Estimates for ideal, clean interfaces

I-42m V3S(110) on I41md NbP(001) | ML-predicted r2SCAN+rVV10 | work of separation 3.81 J/m²
erbium arsenide (100)/PdP2O6(010) stack | ML-predicted r2SCAN+rVV10 (remark: this method failed a lab check: work of separation) | work of separation 1.12 J/m²
Ti3InN(111)/Co2MnSi(111) stack | ML-predicted r2SCAN+rVV10 | work of separation 4.33 J/m²
lanthanum antimonide (100)/platinum(110) stack | ML-predicted r2SCAN+rVV10 | work of separation 3.07 J/m²
rhodium(111)/molybdenum disilicide (101) stack | ML-predicted r2SCAN+rVV10 (remark: this method has passed no lab check, and failed one on pairs that react) | work of separation 4.68 J/m²
chromium aluminum carbide (10-10)/Pd2B(010) stack | ML-predicted r2SCAN+rVV10 | work of separation 2.39 J/m²
Fm-3m Cs2SnCl6(110) on Cmc21 BaZnF4(010) | ML-predicted r2SCAN+rVV10 | work of separation 0.19 J/m²
P63/mmc Ti3AlC2(0001) on Fd-3m LuIr2(111) | ML-predicted r2SCAN+rVV10 | work of separation 5.63 J/m²
Cmcm ScSi(111) on I4/m Ti4O5(100) | ML-predicted r2SCAN+rVV10 | work of separation 2.15 J/m²
scandium monosulfide (100)/LiGa(110) stack | ML-predicted r2SCAN+rVV10 | work of separation 1 J/m²
thorium monotelluride (110)/Bi2In4S9(100) stack | ML-predicted r2SCAN+rVV10 (remark: this method failed a lab check: work of separation) | work of separation 1.32 J/m²
titanium(0001)/Hf-ended hafnium diboride (0001) stack | ML-predicted r2SCAN+rVV10 (remark: this method has passed no lab check, and failed one on pairs that react) | work of separation 4.48 J/m²
zirconium(0001)/cubic germanium telluride (110) stack | ML-predicted r2SCAN+rVV10 (remark: this method failed a lab check: work of separation) | work of separation 2.4 J/m²
titanium diboride (0001)/CuAl(10-1) stack | ML-predicted r2SCAN+rVV10 | work of separation 4.04 J/m²
platinum(111)/Ti-ended Ti2GaC(0001) stack | ML-predicted r2SCAN+rVV10 (remark: this method has passed no lab check, and failed one on pairs that react) | work of separation 6.13 J/m²
Fd-3m SrPd2(100) on I4/mmm TiAl3(001) | ML-predicted r2SCAN+rVV10 | work of separation 3.44 J/m²